Learned estimates of DFT results (not first-principles results).

We ran ML-r2SCAN with hybrid band edges on the GaN–a-N0.9Si0.1O2.45 interface (remark: a learned potential made the glass; this method failed a lab check) and found that its conduction band discontinuity (barrier for electrons) is 2.72 eV.